Estimates for ideal, clean interfaces

ML-predicted r²SCAN+rVV10 predicts that P4132 Nb3Al2C(110) on Pm-3m ScPt(110) has a work of interfacial separation of 3.17 J/m². ML-predicted r²SCAN+rVV10 gives I4/mmm WSi$_2$(001) on top of Fd$\bar{3}$m LiGa(111) a work of interfacial separation of 1.9 J/m². ML-predicted r²SCAN+rVV10 gives Fm$\bar{3}$m Pd(111) on top of Fm$\bar{3}$m Cs$_2$SnCl$_6$(111) (remark: this method failed a lab check: work of separation) a work of interfacial separation of 0.56 J/m². ML-predicted r²SCAN+rVV10 predicts that P-3m1 NiTe2(0001) on Im-3m W(110) has a work of interfacial separation of 2.35 J/m². ML-predicted r²SCAN+rVV10 gives Pm-3n Mo3Ga(111) on P63mc PbI2(0001) (remark: this method failed a lab check: work of separation) a work of interfacial separation of 1.03 J/m². ML-predicted r²SCAN+rVV10 gives I4/mmm Pa(110) on Cmcm ZrSi(001) a work of interfacial separation of 3.28 J/m². ML-predicted r²SCAN+rVV10 predicts that R-3m Bi2Se3(0001) on I222 Ag2BaSnS4(010) has a work of interfacial separation of 0.24 J/m². ML-predicted r²SCAN+rVV10 gives Fm$\bar{3}$m Co$_2$MnAl(100) on top of I4$_1$/amd YSi$_2$(001) a work of interfacial separation of 4.5 J/m².